Estimates, from a fitted model

For each compound: ML-estimated bandgap [eV]; ML-estimated high-frequency relative permittivity; ML-estimated shear modulus G [GPa]; ML-estimated energy of formation [eV/atom]
Ag7H2ICl4NO, 2.28 4.33 7.7 -0.40
Tl2AlGaSe4, 1.72 7.7 16 -0.73
Ge0.46Zr0.54O2, 5.47 4.42 100 -3.0
Cu2CdGeS1.79Se2.21, 1.65 7.8 25 -0.46
Ba2VAsO7, 3.41 3.26 27 -2.7
SeBrO, 2.83 4.53 9 -0.46
BaSr2Sb2, 1.57 7.2 16 -1.2
Rb3Bi1.8Sb0.2Br9, 2.48 4.15 7.1 -1.3
Rb2In12Se19, 1.82 6.2 13 -0.74
Ti(SO3)2 (titanium(IV) sulfite), 3.15 3.67 18 -1.9
Sn0.99In0.015Al0.005Ga0.02Te, 0.27 39.1 20 -0.30
NaBa4In5Te12, 1.39 7.5 13 -1.1
CsLa3Se5, 2.25 6.1 21 -2.2
Rb2NaYCl6 (P2_1/c, monoclinic), 6.71 2.59 11 -2.5
CsCeGeS4, 2.71 4.29 14 -1.6
Sr0.9Ba0.1B4O7, 10.01 2.95 110 -3.0